However they are worded, all statements below give machine-learned estimates of the named method's results, not calculations or measurements. Some random noise has been added.

Turning to Sb on Ti's site next to interstitial Zn in tetragonal SrTiO3 (I4/mcm), the ML-HSE06 E_bind (neutral pair from neutral constituents, energy released on pairing) amounts to about -0.1 eV.
The binding energy (neutral pair from neutral constituents, energy released on pairing) obtained with ML-HSE06 for substitutional Mn on the W site paired with the Ru interstitial in tungstenite (WS2) (P63/mmc) is 1.08 eV.
For bismuth substituting for Si at the plane of contact between HfIr3 and silicon(100) (remark: an idealized interface), ML-r2SCAN gives the solute segregation energy (energy with the dopant at its preferred interface site less that with it in the semiconductor) as about -1.5 eV.
The ML-HSE06 number for the binding energy Eb (neutral defects, energy released on pairing) of Ca on Hf's site next to interstitial Ag in monoclinic HfO2 (P21/c) is about 5.30 eV.
Going by ML-HSE06, the binding energy (neutral pair from neutral constituents, energy cost of separating the pair) for the vanadium interstitial adjacent to the carbon interstitial in alpha-alumina should be about 5.1 eV.
